Output of a DFT surrogate (not first-principles results).

Compound	Symmetry	Theory	Pugh's ratio B/G
Mg8Cu7Pd13	R-3m, #166	ML-DFT (r2SCAN)	2.66
Ca5NiAg4	P4/mmm	ML-DFT (r2SCAN)	2.32
Pd5SnSi	P4/mmm, #123	ML-DFT (r2SCAN)	2.66
Ca2NiTa2O8	C2/c	ML-r2SCAN+U	2.48
Mg2VFeO6	P21/c, #14	ML-r2SCAN+U	1.95
Lu5Te6	C2/m, #12	ML-r2SCAN+rVV10	1.68
BiAuBr6	Cmcm, #63	ML-r2SCAN+rVV10	2.27
C19H16ClRh	C2, #5	ML-r2SCAN+rVV10	2.28
ScMgTe2	P4/nmm, #129	ML-DFT (r2SCAN)	1.74
Al2Cu10Ge4Au	R-3m, #166	ML-DFT (r2SCAN)	4.31
Ti3In2	I4/mmm, #139	ML-DFT (r2SCAN)	1.86
ZrTi6Si6	P6/mmm	ML-DFT (r2SCAN)	1.32
Hg3Ge2Mo3P3O21	P-1, #2	ML-r2SCAN+U	1.88
C12H21PaO	P21, #4	ML-r2SCAN+rVV10	1.85
ErTiGa3Rh8Au4	I4mm, #107	ML-DFT (r2SCAN)	3.05
BaAgSn	Imm2	ML-DFT (r2SCAN)	1.75
Hf2Co3Al2	R3m, #160	ML-DFT (r2SCAN)	1.81
Ti2IrAu2	Cmmm, #65	ML-DFT (r2SCAN)	3.00
SrNbZn6	P4/mmm, #123	ML-DFT (r2SCAN)	2.61
Ni2SiAl	P4/mmm	ML-DFT (r2SCAN)	2.87
Ca3Al6Te4S8	P-6m2, #187	ML-r2SCAN+rVV10	1.93
SrMgSn2P4	I-4	ML-DFT (r2SCAN)	2.95
PrPbGeO5	P-1, #2	ML-r2SCAN+U	2.17
CsNa3W2O8	P-1, #2	ML-DFT (r2SCAN)	2.18